Estimates from a network trained on simulations for possibly hypothetical materials (not first-principles results):

[ML-r²SCAN] Y₅Ir₂Sn [I4/mcm], neutral Y vacancy defect (Vac_{Y}), Y-rich: E_f = 1.77 eV
[ML-HSE06 + SOC] Zn₀.₆₂₅Mg₀.₃₇₅S₀.₁₂₅Se₀.₈₇₅/GaP₀.₅As₀.₅, pseudomorphic on Zn₀.₄₃₇₅Mg₀.₅₆₂₅S₀.₆₈₇₅Te₀.₃₁₂₅(110) (remark: this method failed a lab check): conduction band step from Zn₀.₆₂₅Mg₀.₃₇₅S₀.₁₂₅Se₀.₈₇₅ to GaAs₀.₅P₀.₅ = -0.16 eV
[ML-HSE] Na₂RuNbO₆ [Imma]: estimated energy band gap = 1.77 eV
[ML-GGA-PBEsol] Sc13Ir4Pd15N6 [Cm], (001) surface: specific surface energy = 1.45 J m-2
[ML-r²SCAN] CrGdSe₃ [Cmcm]: estimated energy band gap = 0.19 eV
[ML-r²SCAN on a learned potential's paths] Fe₃Ir [P6₃/mmc], vacancy-mediated Ir self-diffusion, path: the easiest: migration barrier E_m = 2.50 eV
[ML-r²SCAN+rVV10] Cs₂SnH₂Br₄ [I4/mmm]: effective mass of electrons = 0.45 m_0
[ML-r²SCAN] Cu2LaSbS4 [Pmn21]: formation enthalpy = -0.94 eV atom⁻¹
[ML-r²SCAN+rVV10] silicon zirconium oxynitride glass (Zr/(Si+Zr) = 0.18, N/(N+O) = 0.66) (remark: a learned potential made the glass): modulus of elasticity = 175 GPa
[ML-r²SCAN] LaYZnCo₉Si₅(10-11) slab [P-6m2]: specific surface energy = 1.92 J m-2
[ML-r²SCAN+rVV10 with HSE06 band edges] Mn₃Ga(112) [I4/mmm] on a MoO₃(100) [Pnma] substrate (remark: this method failed a lab check): Schottky barrier to the conduction band = 0.27 eV
[ML-HSE06 + SOC] In₀.₁₈₇₅Ga₀.₈₁₂₅As₀.₅P₀.₅/AlAs, pseudomorphic on InAs(001) (remark: this method failed a lab check): conduction band step from In₀.₁₈₇₅Ga₀.₈₁₂₅As₀.₅P₀.₅ to AlAs = 0.43 eV